{"formula": "Sr2CoRuO6", "sg": "I-43m", "xc": "ML-DFT-r2SCAN", "formation energy [eV atom⁻¹]": -2.07}
{"formula": "KYMgCdSe2S2", "sg": "R3m", "xc": "ML-HSE06+D3", "formation energy [eV atom⁻¹]": -1.58}